Learned estimates of DFT results for real and hypothetical materials (not first-principles results)

C10H18CdN4O8 in C2/m was studied in ML-DFT-HSE06, where its predicted VBM–CBM gap equals 5.43 eV.